Values estimated by a neural network (not calculations).

[ML-r²SCAN + spin-orbit coupling] GaCuCs4Te4 (P-1): spin splitting of the conduction band = 0.0 meV
[ML-r²SCAN + spin-orbit coupling] Zn2SrRb2S4 (C2/m): spin splitting of the conduction band = 0.0 meV
[ML-r²SCAN + spin-orbit coupling] C7H6CdO4Ag2 (P21/c): spin splitting of the conduction band = 0.0 meV
[ML-r²SCAN + spin-orbit coupling] Fr2RbTaTe4 (Imm2): spin splitting of the conduction band = 1.3 meV
[ML-r²SCAN + spin-orbit coupling] Bi4Pr3AcSr4O16 (Cmcm): spin splitting of the conduction band = 0.0 meV
[ML-r²SCAN + spin-orbit coupling] C18H38P4O7 (C2): spin splitting of the conduction band = 0.0 meV
[ML-r²SCAN + spin-orbit coupling] Tl3Al2BaI2Cl9 (P2/c): spin splitting of the conduction band = 0.0 meV
[ML-r²SCAN + spin-orbit coupling] KTl2PO4 (Pmn21): spin splitting of the conduction band = 0.8 meV
[ML-r²SCAN + spin-orbit coupling] TcCs2Ge3N7 (Cmcm): spin splitting of the conduction band = 0.0 meV
[ML-r²SCAN + spin-orbit coupling] Cs2Sb2Se (C2/m): spin splitting of the conduction band = 0.0 meV
[ML-r²SCAN + spin-orbit coupling] C6H8BrYO (P21/c): spin splitting of the conduction band = 0.0 meV
[ML-r²SCAN + spin-orbit coupling] InPrLiK2P7 (P212121): spin splitting of the conduction band = 0.1 meV
[ML-r²SCAN + spin-orbit coupling] Cu4MgO10 (P1): spin splitting of the conduction band = 0.5 meV
[ML-r²SCAN + spin-orbit coupling] C13H9IN2O2 (P21): spin splitting of the conduction band = 0.2 meV
[ML-r²SCAN + spin-orbit coupling] Bi2Tl4Te5 (Pnma): spin splitting of the conduction band = 0.0 meV
[ML-r²SCAN + spin-orbit coupling] As6H4Pt2N4O2 (P21/c): spin splitting of the conduction band = 0.0 meV